Estimates for ideal, clean interfaces

When a film of Ir(100) on Ti3SiC2(0001) is calculated with ML-r2SCAN+rVV10, the work of separation per unit area is 6.89 J/m^2.
When a film of CuGaSe2(110) on ZnSiAs2(110) is calculated with ML-r2SCAN+rVV10, the work of separation per unit area is 1.42 J/m^2.
We ran ML-r2SCAN+rVV10 on a film of Ti3InN(100) on AlAs(110) (remark: this method failed a lab check: work of separation) and found that its work of separation per unit area is 1.99 J/m^2.
When Pm-3m BaNbO3(110) on Pnma ZrGe(001) is calculated with ML-r2SCAN+rVV10, the work of separation per unit area is 1.17 J/m^2.
We ran ML-r2SCAN+rVV10 on a film of ScSi(010) on MgF2(110) (remark: this method failed a lab check: work of separation) and found that its work of separation per unit area is 0.58 J/m^2.
When a film of AlInN2(010) [wurtzite (10-10)] on TiO2(101) [I41/amd] is calculated with ML-r2SCAN+rVV10, the work of separation per unit area is 1.94 J/m^2.
When P6/mmm YSi2(10-11) on P43212 Cu2S(100) is calculated with ML-r2SCAN+rVV10 (remark: this method failed a lab check: work of separation), the work of separation per unit area is 1.22 J/m^2.
We ran ML-r2SCAN+rVV10 on a film of Tb(10-10) on ScAs(100) and found that its work of separation per unit area is 1.98 J/m^2.
We ran ML-r2SCAN+rVV10 on a film of Hf2Si(211) on fcc Co(110) and found that its work of separation per unit area is 3.91 J/m^2.
We ran ML-r2SCAN+rVV10 on a film of rhombohedral MoS2(0001) on K3Bi(10-10) and found that its work of separation per unit area is 0.34 J/m^2.
When the La(111)/PbF2(111) interface is calculated with ML-r2SCAN+rVV10 (remark: this method failed a lab check: a work of adhesion's change between two substrates), the interface separation energy is 2.67 J/m^2.
When Fd-3m LiGa(111) on R3m MoS2(0001) is calculated with ML-r2SCAN+rVV10 (remark: this method failed a lab check: work of separation), the work of separation per unit area is 0.52 J/m^2.
We ran ML-r2SCAN+rVV10 on Pm-3m ScRh3(100) on C2/m As2Te3(100) (remark: this method failed a lab check: work of separation) and found that its work of separation per unit area is 3.26 J/m^2.
When a film of TiGa3(112) on ScB12(100) is calculated with ML-r2SCAN+rVV10, the work of separation per unit area is 3.21 J/m^2.
We ran ML-r2SCAN+rVV10 on a film of Ga(100) on Er2O2Se(0001) (remark: this method failed a lab check: work of separation) and found that its work of separation per unit area is 0.82 J/m^2.
When a film of LaNi2(100) on WP2(010) is calculated with ML-r2SCAN+rVV10, the work of separation per unit area is 2.94 J/m^2.
We ran ML-r2SCAN+rVV10 on a film of Ni2Ge(100) on Pb(100) and found that its work of separation per unit area is 1.69 J/m^2.
We ran ML-r2SCAN+rVV10 on a film of NiSi(011) on ZnGeN2(100) (remark: this method failed a lab check: work of separation) and found that its work of separation per unit area is 3.09 J/m^2.
When a film of WSi2(110) on K3Sb(0001) is calculated with ML-r2SCAN+rVV10 (remark: this method failed a lab check: work of separation), the work of separation per unit area is 0.83 J/m^2.
We ran ML-r2SCAN+rVV10 on a film of TaN(11-20) [P-62m] on CrO2(100) and found that its work of separation per unit area is 2.25 J/m^2.
We ran ML-r2SCAN+rVV10 on a film of Pd2Ge(11-21) on trigonal GeO2(10-10) (remark: this method failed a lab check: work of separation) and found that its work of separation per unit area is 2.14 J/m^2.
We ran ML-r2SCAN+rVV10 on a film of SrCl2(110) on LaOF(100) and found that its work of separation per unit area is 0.74 J/m^2.
When Rh(111) on TaN-ended TaN(0001) (ε-TaN structure) is calculated with ML-r2SCAN+rVV10 (remark: this method has passed no lab check, and failed one on pairs that react), the interface separation energy is 3.18 J/m^2.
When Zn(0001) on VB(111) (CrB structure) is calculated with ML-r2SCAN+rVV10 (remark: this method has passed no lab check, and failed one on pairs that react), the interface separation energy is 2.5 J/m^2.